Learned estimates of DFT results for materials that may not exist (not first-principles results).

At the ML-r2SCAN meta-GGA level, In0.42Sn0.38Ga0.15Zn0.05Ox glass (remark: a learned potential made the glass) shows a static dielectric constant of 15.0.
According to ML-r2SCAN meta-GGA, amorphous Se43Sn29Zn28 oxide (remark: a learned potential made the glass) has a static dielectric constant of 11.1.